These calculated values have been blurred a little, so none is exact.

Within approximate r2SCAN meta-GGA, the metastable acceptor ionization energy (0/-) for the As-Ge pair (AsC–GeC) in cubic diamond (C) (remark: As_C–Ge_C(-1) has rearranged away from the named sites; the host may rearrange around As_C–Ge_C(-1)) comes to 3.3 eV.
Going by approximate r2SCAN meta-GGA, the metastable (4-/5-) charge transition level above the VBM for the Ta-H pair (Ta_{Hf}–H_{i}) in ferroelectric orthorhombic HfO2 (remark: some electrons of Ta_Hf–H_i(-5) may be the host's own) should be 3.95 eV.
Note on Al on Si's site next to Al on Si's site in ZrSiO4 (I41/amd): metastable (-/2-) charge transition level above the VBM with approximate HSE06 hybrid DFT is about 1.07 eV.
Approximate r2SCAN meta-GGA predicts the metastable (3-/4-) charge transition level above the VBM for the C-C pair (CAl–CAl) in α-Al2O3 (R-3c) (remark: C_Al–C_Al(-4) may not be converged) to be 5.37 eV.
Applied to F on O's site next to F on O's site in wurtzite BeO (P63mc), approximate PBE0 gives the metastable (-/2-) charge transition level above the VBM as about 9.0 eV.
If approximate r2SCAN meta-GGA is used for the Ge-vacancy pair (GeSi–VSi) in α-quartz SiO2 (remark: Ge_Si–v_Si(-4) has rearranged away from the named sites; Ge_Si–v_Si(-4) may not be converged; Ge_Si–v_Si can rearrange into a lower defect), the resulting metastable (3-/4-) charge transition level above the VBM is 4.9 eV.
For the metastable (2+/+) charge transition level above the VBM of the F-Ge pair (FC–GeSi) in 4H-SiC, approximate r2SCAN meta-GGA yields about 0.90 eV.
What does approximate HSE06 hybrid DFT give for the metastable (3-/4-) charge transition level above the VBM of Al on Zr's site next to Ga on Hf's site in HfZrO4 (Pc, an ordered alloy) (remark: some electrons of Al_Zr–Ga_Hf(-4) may be the host's own; the host may rearrange around Al_Zr–Ga_Hf(-4))? about 5.39 eV.
In approximate r2SCAN meta-GGA, the metastable acceptor ionization energy (0/-) associated with interstitial Cu in alpha-quartz SiO2 (P3221) (remark: the host may rearrange around Cu_i(-1)) is 4.23 eV.
Q: What is the approximate PBE0 metastable (4+/3+) charge transition level above the VBM for C on O's site next to Mg on In's site in bixbyite In2O3 (Ia-3) (remark: C_O–Mg_In(+3) has rearranged away from the named sites)? A: about 1.62 eV.
